Machine-learning estimates, not calculations

Compound	Symmetry	System	Method	Remark	Result
wurtzite AlN	P63mc	Sn_Al substitutional defect as a nearest neighbour of a single Al vacancy	ML-estimated HSE06	shallow levels aren't counted	location of ε(0/-1) above the valence band edge 2.04 eV
monoclinic ZrO2	-	Ni_i interstitial beside an extra, interstitial H atom	ML-HSE06	shallow levels aren't counted	thermodynamic +1/-1 level above the valence band 3.94 eV
MgO	Fm-3m	nearest-neighbour pair of a single As atom replacing Mg and Lu on the Mg sublattice	estimated HSE06	shallow levels aren't counted	transition level for +4/+3 relative to the VBM 1.57 eV
rutile SnO2	P42/mnm	single P atom replacing Sn and the N interstitial side by side	ML-HSE06	shallow levels aren't counted	E(+4/+3) − E_VBM 0.4 eV
bulk hexagonal BN	-	substitutional Ga on the B sublattice next to N on the B site	estimated HSE06	shallow levels aren't counted	energy of the +2/+1 transition above the valence band top 0.35 eV
diamond cubic Si	Fd-3m	first-neighbour pair formed by Co at an interstitial site and Te occupying one Si site	estimated HSE06	shallow levels aren't counted	+2/+1 level, VBM-referenced 0.33 eV
rhombohedral LaAlO3	-	Be substituting for Al adjacent to Cl on the O sublattice	ML-estimated HSE06	shallow levels aren't counted	energy of the +1/0 transition above the valence band top 0.6 eV
alpha-quartz SiO2	P3221	1NN complex of a single O vacancy with the Fe interstitial	surrogate HSE06	shallow levels aren't counted	thermodynamic -1/-2 level above the valence band 7.78 eV
zinc-blende CdTe	-	Ca on Cd's site next to a vacancy of Te	surrogate HSE06	shallow levels aren't counted	thermodynamic charge transition level (+2/0) from the valence band 1.04 eV
crystalline InGaZnO4, with Ga and Zn ordered in rows	-	Ga occupying one O site with Be at a site normally held by Zn as its nearest neighbour	estimated HSE06	shallow levels aren't counted	thermodynamic +5/+3 level above the valence band 1.12 eV
monoclinic HfO2	P21/c	complex of Li replacing a Hf atom and interstitial F	estimated HSE06	shallow levels aren't counted	E(-2/-4) − E_VBM 2.53 eV
bixbyite In2O3	-	first-neighbour pair formed by an extra H atom between lattice sites and an interstitial N atom	estimated HSE06	shallow levels aren't counted	ε(+4/+3) referenced to the valence band edge 0.09 eV
wurtzite ZnO	-	substitutional Ta on the Zn sublattice beside F substituting for O	surrogate HSE06	shallow levels aren't counted	E(+4/+3) − E_VBM 1.4 eV
zinc-blende GaAs	-	one Cl atom in place of a host As atom adjacent to Sb substituting for Ga	ML-predicted HSE06	shallow levels aren't counted	location of ε(+1/0) above the valence band edge 1.16 eV
bixbyite Sc2O3	-	1NN complex of Nb substituting for Sc with Zr substituting for Sc	estimated HSE06	shallow levels aren't counted	+2/+1 ionization level above the VBM 3.95 eV
β-Ga2O3	-	complex of Fe on the Ga site and a K atom at an interstitial site	ML-estimated HSE06	shallow levels aren't counted	+1/0 ionization level above the VBM 3.19 eV
wurtzite GaN	-	Re_Ga-Ga_i complex	ML-predicted HSE06	shallow levels aren't counted	position of the 0/-1 level above the VBM 3.09 eV
corundum (Al2O3)	-	beryllium on the aluminum site next to tungsten replacing an aluminum atom	ML-estimated HSE06	shallow levels aren't counted	ε(-2/-3) − E_V 7.76 eV
2H-WSe2	-	nearest-neighbor pair of a vacant Se site and substitutional Sn on the W sublattice	surrogate HSE06	shallow levels aren't counted	(0/-1) level measured from the valence band maximum 0.24 eV
diamond	-	interstitial F in the first coordination shell of Al occupying one C site	ML-predicted HSE06	shallow levels aren't counted	-1/-2 level relative to the VBM 3.2 eV
diamond-cubic Ge	Fd-3m	1NN complex of an interstitial Ni atom with one Te atom in place of a host Ge atom	ML-predicted HSE06	shallow levels aren't counted	transition level for +2/+1 relative to the VBM 0.68 eV
zinc-blende ZnTe	-	Si on Te's site next to a vacancy of Te	estimated HSE06	shallow levels aren't counted	+2/0 level, VBM-referenced 0.21 eV
2H-WS2	-	nearest-neighbor pair of interstitial Mn and F at a S site	ML-predicted HSE06	shallow levels aren't counted	+2/+1 thermodynamic level (from VBM) 0.28 eV
romarchite (SnO)	-	I_O-V_O complex	ML-estimated HSE06	shallow levels aren't counted	+3/+1 charge-state transition energy above the VBM 0.06 eV